At the ML-r²SCAN level, a-ZrO2 covered by largely disordered Sc3Pd (remark: a learned potential made the glass) shows a work of separation W_sep without relaxation of 4.94 J/m^2.
According to ML-r²SCAN, Ca2Ga5Ag2Rh2 (space group P63/mmc) has a bulk modulus B0 of 90 GPa.
According to ML-r2SCAN with HSE06 band edges, an O vacancy in Y4Au2O9 (space group P21/c) (remark: further charges may be stable) has a trap level Et − Ev (+/0) of 1.51 eV.
At the ML-r²SCAN level, Al5Co4Ni6Pd5 (space group R3) shows a ħω_p (r²SCAN) of 3.67 eV.
According to ML-PBEsol, LiNiRhSb (space group P4/nmm) has an electrical resistivity at 300 K of 16.9 μΩ cm.
According to ML-r2SCAN+rVV10 with HSE06 band edges, a P antisite on the Bi site in BiP (bismuth phosphide) (space group F-43m) (remark: further charges may be stable) has a trap level Et − Ev (+/0) of 0.20 eV.
According to ML-HSE06 on a learned potential's paths, migration of the Co vacancy in CoPt6In (space group P4/mmm) (path: the easiest) has a migration energy of 1.64 eV.
At the ML-r²SCAN level, MgInAlO4 (space group P4122) shows a G-modulus of 85 GPa.